# Machine-learning estimates for materials that may not exist

Compound & Method & Remark & DC dielectric constant \\
\hline
glassy 22.7Ga$_2$O$_3$–44.2SnO$_2$–33.1GeO$_2$ (mol%) & ML-r2SCAN & a learned potential made the glass & 12 \\
glassy La$_{0.72}$Zr$_{0.28}$O$_{1.52}$N$_{0.08}$ & ML-r2SCAN & a learned potential made the glass & 26 \\
glassy 67SiO$_2$–24.9SrO–8.1B$_2$O$_3$ (mol%) & ML-r2SCAN & a learned potential made the glass & 6.2 \\
amorphous In46Zn29Sb25 oxide & ML-r2SCAN & a learned potential made the glass & 15 \\
amorphous Si64N31H5 at 2.236 g/cm³ & ML-r2SCAN & a learned potential made the glass & 12 \\
glassy C$_{43}$H$_{37}$Si$_{20}$ (ρ = 2.326 g/cm³) & ML-r2SCAN & a learned potential made the glass & 7.4 \\
glassy Si$_{0.59}$Mg$_{0.41}$O$_{0.698}$N$_{0.595}$ & ML-r2SCAN & a learned potential made the glass & 9 \\
amorphous Si69Al24Mg7 oxide & ML-r2SCAN & a learned potential made the glass & 4.9 \\
amorphous Al43Na35P13Si9 oxide & ML-r2SCAN & a learned potential made the glass & 6.5 \\
glassy H$_{59}$Si$_{41}$ (ρ = 2.145 g/cm³) & ML-r2SCAN & a learned potential made the glass & 11 \\
amorphous Ga87Sb13 oxynitride with 50% N & ML-r2SCAN & a learned potential made the glass & 14 \\
amorphous Si73H18Hf9 oxynitride with 30% N & ML-r2SCAN & a learned potential made the glass & 6.1 \\
glassy Si$_{0.72}$Al$_{0.28}$O$_{1.724}$N$_{0.091}$ & ML-r2SCAN & a learned potential made the glass & 4.8 \\
amorphous B71Si29 oxynitride with 64% N & ML-r2SCAN & a learned potential made the glass & 5.4 \\
amorphous Sn67In21Ga12 oxide & ML-r2SCAN & a learned potential made the glass & 15 \\
amorphous Ca71Al14Zr11La4 oxide & ML-r2SCAN & a learned potential made the glass & 15 \\
glassy 58.2SiO$_2$–24.8B$_2$O$_3$–17Al$_2$O$_3$ (mol%) & ML-r2SCAN & a learned potential made the glass & 4.3 \\
glassy Si$_{0.66}$W$_{0.34}$O$_{1.76}$N$_{0.386}$ & ML-r2SCAN & a learned potential made the glass & 6.7 \\
glassy 88.9TiO$_2$–7.2P$_2$O$_5$–3.9Lu$_2$O$_3$ (mol%) & ML-r2SCAN & a learned potential made the glass & 23 \\
amorphous Ta54Y33Hf13 oxide & ML-r2SCAN & a learned potential made the glass & 19 \\
glassy 82TiO$_2$–18ZrO$_2$ (mol%) & ML-r2SCAN & a learned potential made the glass & 31 \\
amorphous Ti80Ag20 oxide & ML-r2SCAN & a learned potential made the glass & 31 \\
amorphous Bi37Sb17Se35Ta11 & ML-r2SCAN & a learned potential made the glass & 33 \\
glassy Si$_{31}$H$_{33}$N$_{24}$C$_{12}$ (ρ = 2.725 g/cm³) & ML-r2SCAN & a learned potential made the glass & 8 \\